Estimated by a model fitted to DFT

Within ML-r2SCAN+rVV10, an orthorhombic SrNbO₃(100)/cubic AgCl(110) junction (remark: this method failed a lab check: work of separation) is found to have a work of separation per unit area of 1.65 J m-2.

Within ML-r2SCAN+rVV10, Pm-3n Mo3Ge(100) on Fm-3m ScSe(100) is found to have a work of separation per unit area of 1.98 J m-2.

Im-3m Na(110) on P21/m Pt6Si5(001) was studied in ML-r2SCAN+rVV10, where its work of separation per unit area equals 1.73 J m-2.

a cubic Sc₂O₃(100)/SnSe(010) (Cmcm) junction was studied in ML-r2SCAN+rVV10, where its work of separation per unit area equals 0.78 J m-2.

Within ML-r2SCAN+rVV10, Pm-3m NdZn(100) on I41md TaP(001) is found to have a work of separation per unit area of 3.67 J m-2.

a cubic ErMg(100)/tetragonal TaBO₄(110) junction was studied in ML-r2SCAN+rVV10 (remark: this method failed a lab check: work of separation), where its work of separation per unit area equals 2.47 J m-2.

R-3m As(0001) on I4/mmm NbPd3(101) was studied in ML-r2SCAN+rVV10, where its work of separation per unit area equals 2.98 J m-2.

Within ML-r2SCAN+rVV10, Cmmm Ta5B6(010) on F-43m AlP(110) (remark: this method failed a lab check: work of separation) is found to have a work of separation per unit area of 2.55 J m-2.

a tetragonal ZrAl₃(001)/tetragonal Ti₂N(111) junction was studied in ML-r2SCAN+rVV10, where its work of separation per unit area equals 3.59 J m-2.

a tetragonal TaNi₂(001)/monoclinic Sc₂Si₂O₇(010) junction was studied in ML-r2SCAN+rVV10 (remark: this method failed a lab check: work of separation), where its work of separation per unit area equals 1.62 J m-2.

Pm-3m TmTl(100) on Pm-3m YPd3(100) was studied in ML-r2SCAN+rVV10, where its work of separation per unit area equals 3.69 J m-2.

Within ML-r2SCAN+rVV10, a cubic HoHg(110)/cubic TiIr₃(111) junction is found to have a work of separation per unit area of 3.36 J m-2.

Within ML-r2SCAN+rVV10, Fm-3m Al(100) on Pm-3m SmRh(110) is found to have a work of separation per unit area of 2.93 J m-2.

Within ML-r2SCAN+rVV10, Pm-3m PrCd(110) on Cmce CoGe2(201) is found to have a work of separation per unit area of 2.48 J m-2.

a cubic Nb₃Sn(110)/monoclinic Cu₂SiS₃(010) junction was studied in ML-r2SCAN+rVV10 (remark: this method failed a lab check: work of separation), where its work of separation per unit area equals 3.5 J m-2.

a film of TiAl(101) on Ti-terminated 312 MAX-structured Ti₃AlC₂(0001) was studied in ML-r2SCAN+rVV10 (remark: this method has passed no lab check, and failed one on pairs that react), where its interface separation energy equals 3.92 J m-2.

Within ML-r2SCAN+rVV10, a cubic PdAs₂(100)/cubic RuSe₂(100) junction (remark: this method failed a lab check: work of separation) is found to have a work of separation per unit area of 1.86 J m-2.

a tetragonal BaSe₃(100)/trigonal BaMg₂Bi₂(0001) junction was studied in ML-r2SCAN+rVV10, where its work of separation per unit area equals 0.78 J m-2.

P6/mmm ZrB2(0001) on I4/mmm Gd2BiO2(001) was studied in ML-r2SCAN+rVV10, where its work of separation per unit area equals 3.18 J m-2.

Within ML-r2SCAN+rVV10, Pnnm Pd2B(101) on R-3m Ba3As2O8(01-12) (remark: this method failed a lab check: work of separation) is found to have a work of separation per unit area of 0.63 J m-2.

Cmcm YSi(001) on P42/n Nb3Si(100) was studied in ML-r2SCAN+rVV10, where its work of separation per unit area equals 2.9 J m-2.

Within ML-r2SCAN+rVV10, Ti(0001) on HfO2(210) (polar orthorhombic hafnia structure) (remark: this method failed a lab check: a work of adhesion's change between two substrates) is found to have an interface separation energy of 2.51 J m-2.

Cmcm Nb2B3(010) on P4/mcc NbTe4(110) was studied in ML-r2SCAN+rVV10, where its work of separation per unit area equals 2.38 J m-2.

Within ML-r2SCAN+rVV10, a cubic PrMg₂(111)/cubic Pt(111) junction is found to have a work of separation per unit area of 4.33 J m-2.